ML-r2SCAN on a learned potential's paths predicts that Biᵢ diffusion in V₃BiO₉ in P4₂/nmc (ion charge: 3, path: the easiest) has a diffusion barrier of 1.14 eV. ML-r2SCAN+rVV10 on a learned potential's paths predicts that Alᵢ diffusion in ordered AlSb₀.₇₅As₀.₂₅ in P4̄3m (ion charge: 3, path: the easiest) has a diffusion barrier of 0.80 eV. ML-r2SCAN on a learned potential's paths predicts that O vacancy diffusion in strontium titanium oxide (SrTiO₃) in R3̄ (ion charge: -2, path: the easiest) has a diffusion barrier of 0.58 eV. ML-r2SCAN+rVV10 on a learned potential's paths predicts that Zn vacancy diffusion in ordered ZnS₀.₂₅Se₀.₇₅ in P4̄3m (ion charge: 2, path: the easiest) has a diffusion barrier of 1.11 eV. ML-r2SCAN on a learned potential's paths predicts that O vacancy diffusion in diantimony trioxide (Sb₂O₃) in Pnma (ion charge: 2, path: the easiest) has a diffusion barrier of 0.44 eV. ML-r2SCAN on a learned potential's paths gives C migration by the interstitial mechanism in Y2MnAlC in P4/mmm (path: the easiest) a diffusion barrier of 1.15 eV. ML-r2SCAN on a learned potential's paths gives Ti migration by the interstitial mechanism in Ti3SiGe2 in P-3m1 (path: the easiest) a diffusion barrier of 0.65 eV. ML-r2SCAN+U on a learned potential's paths predicts that O migration by the interstitial mechanism in YCoB2O6 in P21/c (charge: -2, path: the easiest) has a diffusion barrier of 0.83 eV. ML-r2SCAN+U on a learned potential's paths gives S migration by the interstitial mechanism in CoPtS2 in R-3m (path: the easiest) a diffusion barrier of 0.88 eV. ML-HSE06 on a learned potential's paths predicts that Ag migration by the vacancy mechanism in Ag2ZnGeTe4 in Pc (charge: 1, path: the easiest) has a diffusion barrier of 0.65 eV. ML-r2SCAN on a learned potential's paths predicts that N vacancy diffusion in EuLaN₂ in R3̄m (path: the easiest) has a diffusion barrier of 1.40 eV. ML-r2SCAN on a learned potential's paths gives Sᵢ diffusion in dihafnium sulfide (Hf₂S) in P6₃/mmc (path: the easiest) a diffusion barrier of 2.07 eV.